{"compound": "Sr8Th8B2Pt2O7F2(110) slab", "space_group": "P4/nmm", "method": "ML-r2SCAN+rVV10", "surface formation energy [J m-2]": 0.97}